Estimated by a model fitted to DFT

estimated r2SCAN+rVV10 predicts that trigonal Sb$_2$Te (0001) on cubic Ba$_3$SnO (100) has an interface separation energy of 1.24 J/m^2.
estimated r2SCAN+rVV10 predicts that cubic Fe$_4$N (111) on cubic LaZn (110) has an interface separation energy of 2.94 J/m^2.